Compound  Symmetry  Functional  Result
KCr2H3S2O10  C2/m  ML-DFT (r2SCAN)  hole density-of-states effective mass 10.4 mₑ
InRuBaAs  P4/nmm  ML-r²SCAN+rVV10  minimum reflectance of the dip 35.3 %
ZnNi12B5  Immm  ML-DFT (r2SCAN)  intensity reflection coefficient at 550 nm 59.7 %
ZrHfAsP  P-6m2  ML-DFT (r2SCAN)  intensity reflection coefficient at 450 nm 43.7 %
NiCaISe6  C2  ML-DFT (r2SCAN)  bandwidth of the spin-wave dispersion 33 meV
Hf12Zn4Ni7Pt  P-1  ML-DFT (r2SCAN)  real part of the relative permittivity at 633 nm 0.1
BiMg2GaO6  R3  ML-r²SCAN+rVV10 and r²SCAN  hole Fröhlich parameter α_h 4.0
HfAg3La3Se8  R-3m  ML-r²SCAN+rVV10 shifted to the HSE06 gap  birefringence Δn at long wavelengths 0.106